Surrogate-model predictions

ferroelectric orthorhombic HfO2, C_O substitutional defect adjacent to the Na_i defect by ML-predicted HSE06 → neutral complex dissociation energy 3.14 eV
3C-SiC, Be_Si substitution paired with a Ge_C substitution by ML-predicted HSE06 → binding energy of the complex formed via Be_Si(0) + Ge_C(0) → Be_Si–Ge_C(0) 2.04 eV
wurtzite AlN, Li atom occupying an Al site next to Si in place of one N atom by estimated HSE06 (remark: shallow levels aren't counted) → thermodynamic +5/+4 level above the valence band 0.51 eV
Hf0.5Zr0.5O2 in hafnia's polar orthorhombic form, with Hf and Zr in alternate (001) planes, Cu on the Zr sublattice in the first coordination shell of the V_Hf defect by estimated HSE06 → binding energy for E_F pinned at the conduction band's bottom -1.11 eV
ZrSiO4 (I41/amd), As(i) carrying total charge +3, zircon-type by ML-predicted HSE06 → migration barrier 1.32 eV
wurtzite GaN (P63mc), Nb at a site normally held by Ga paired with the Ca_Ga substitutional defect at nearest-neighbour distance by ML-estimated HSE06 (remark: shallow levels aren't counted) → thermodynamic charge transition level (+1/0) from the valence band 2.61 eV
α-Al2O3, +6 state of interstitially diffusing W by ML-estimated r2SCAN → activation energy for migration 4.94 eV
low quartz (SiO2), Cr atom at an interstitial site beside substitutional Lu on the Si sublattice by ML-predicted HSE06 (remark: shallow levels aren't counted) → +2/+1 level relative to the VBM 0.05 eV
β-Si3N4, nearest-neighbour configuration of B occupying one Si site and the C_N substitutional defect by ML-predicted HSE06 → reaction energy gain for B_Si(-1) + C_N(+1) → B_Si–C_N(0) 1.58 eV
BN (F-43m), tantalum at a boron site beside a carbon atom occupying a boron site by ML-estimated HSE06 → association energy for C_B(-1) + Ta_B(-1) → C_B–Ta_B(-2) 1.89 eV
germanium, Zn substituting for Ge next to an extra, interstitial Na atom by surrogate HSE06 → energy lowering upon pairing, Zn_Ge(-2) + Na_i(+1) → Zn_Ge–Na_i(-1) 0.71 eV
silicon, I substituting for Si next to a single Li interstitial by estimated HSE06 (remark: shallow levels aren't counted) → transition level above valence band (+3/+2) 0.05 eV
cuprite Cu2O, nearest-neighbor pair of a Si_O substitution and Ge replacing a Cu atom by surrogate HSE06 (remark: shallow levels aren't counted) → thermodynamic +1/0 level above the valence band 1.55 eV
monoclinic ZrO2, one Ca atom in place of a host Zr atom as a nearest neighbour of an extra Cr atom between lattice sites by estimated HSE06 → binding energy (positive if they attract) (between neutral defects) 5.47 eV
zinc-blende ZnS (F-43m), Mo on Zn's site next to interstitial Na by estimated HSE06 → neutral-state association energy 0.98 eV
c-In2O3, Ca at an In site next to interstitial N by ML-predicted HSE06 → E_B (neutral) 2.31 eV
hafnon, HfSiO4, Sr substituting for Si beside substitutional Cd on the Si sublattice by ML-HSE06 → complex binding energy, Cd_Si(-2) + Sr_Si(-1) → Cd_Si–Sr_Si(-3) -0.16 eV
diamond, Mg_int(0) by ML-HSE06 → hopping barrier for long-range diffusion 2.59 eV
rutile SnO2, interstitial C atom as a nearest neighbour of the Cr_i defect by ML-HSE06 (remark: shallow levels aren't counted) → depth of the +4/+2 level below the CBM 1.29 eV
beta-Ga2O3 (C2/m), complex of a P atom occupying a Ga site and Zn in place of one Ga atom by estimated HSE06 (remark: shallow levels aren't counted) → depth of the +2/+1 level below the CBM 3.79 eV
CdTe (F-43m), F on interstitial sites in the +1 charge state, zinc-blende by ML-estimated r2SCAN → hopping barrier for long-range diffusion 0.74 eV
2H-MoS2 (P63/mmc), Fe_Mo-Y_Mo complex by ML-predicted HSE06 → binding energy (positive if they attract) (Fe_Mo(0) + Y_Mo(-2) → Fe_Mo–Y_Mo(-2)) 0.01 eV